Estimates, from a fitted model

Columns: ML-estimated Debye temperature [K]; ML-estimated enthalpy of formation ΔH_f [eV/at.]
Fe1.3Al0.6O0.015Ga0.085 (Pm-3m), 460, -0.23
TaFeP, 460, -0.79
NiTiF6, 400, -3.06
Al0.9Mg0.03Zn0.063Mn0.007, 440, -0.06
B8Fe3N7, 830, -0.73
ErPdGe, 270, -1.02
SmSiB2Pt2 (I4/mmm), 340, -0.77
K12Al4O13, 360, -2.33
Ni0.38O0.62Te2, 180, -0.37
Ti3FeS6, 420, -1.36
YbCu4Co, 290, -0.14
SrSb2, 200, -0.70
EuSbRh (P-62m), 200, -0.94
Eu2Mn3Al4Ge7, 320, -0.43
Li(MnPb)6 (P6/mmm), 200, 0.04
K7Mo3PS15, 200, -1.01
Bi2Ir3.5S1.7O0.3 (C2/m), 180, -0.23
LuIr4N, 280, -0.52
Ho(Sb3Ag)4, 200, -0.14
CaCu2Pd2C, 260, -0.20
Ti6ZnCo5, 410, -0.36
Yb2B2Mg (C2/c), 290, -0.35
HfNi3B2, 490, -0.56
Cr0.6Fe1.4As (P-62m), 340, -0.20